Rough figures, taken from calculations and perturbed at random.

Method: approximate HSE06; property: association energy (neutral defects, positive means attraction); structure: a nearest-neighbor Ge_Zr–Nb_Zr pair in monoclinic zirconium(IV) oxide (P21/c); value: 0.3 eV.
The association energy (neutral defects, positive means attraction) obtained with approximate HSE06 for N on Se's site next to a vacancy of Se in 2H-WSe2 (P63/mmc) is about 0.76 eV.
For a nearest-neighbor F_O–P_Si pair in alpha-quartz silicon(IV) oxide (P3221) (remark: the host may rearrange around F_O(0)), approximate HSE06 gives the association energy (neutral defects, positive means attraction) as 4.60 eV.
Approximate HSE06 | a nearest-neighbor Ge_Si–H_i pair in beta-trisilicon tetranitride (P63/m) | association energy (neutral defects, positive means attraction) | 0.6 eV
We consider Sc on Al's site next to Sc on Al's site in wurtzite AlN (P63mc), for which the approximate HSE06 association energy (neutral defects, positive means attraction) is -0.37 eV.
In this work, the association energy (neutral defects, positive means attraction) for a nearest-neighbor Fe_Ga–N_O pair in monoclinic gallium sesquioxide at the approximate HSE06 level is -0.4 eV.
The approximate HSE06 result for the association energy (neutral defects, positive means attraction) of a nearest-neighbor As_N–C_Ga pair in wurtzite gallium mononitride (P63mc) (remark: As_N–C_Ga(+1) can rearrange into a lower defect; As_N–C_Ga can rearrange into a lower defect) is about 1.79 eV.
This section concerns Ge on Al's site next to S on N's site in wurtzite AlN (P63mc), whose association energy (neutral defects, positive means attraction) in approximate HSE06 is about 1.7 eV.
For a nearest-neighbor Ti_Al–H_i pair in wurtzite aluminium nitride (P63mc), the association energy (neutral defects, positive means attraction) at the approximate HSE06 level of theory is about 2.84 eV.
Next is a nearest-neighbor Mg_Al–H_i pair in wurtzite aluminium nitride, where approximate HSE06 puts the association energy (neutral defects, positive means attraction) at 4.53 eV.
Going by approximate HSE06, the association energy (neutral defects, positive means attraction) for a nearest-neighbor Ti_Al–Zr_Al pair in corundum (aluminum(III) oxide) should be 0.78 eV.
For a system consisting of a nearest-neighbor Ge_C–Ge_C pair in C (carbon) (Fd-3m), the approximate HSE06 association energy (neutral defects, positive means attraction) is -2.83 eV.
